Estimated by a model fitted to DFT

formula & case & functional & remark & E_C − ε(+1/0) [eV] \\
\hline
4H-SiC & complex of an extra, interstitial Na atom and interstitial Ni & surrogate HSE06 & shallow levels aren't counted & 0.71 \\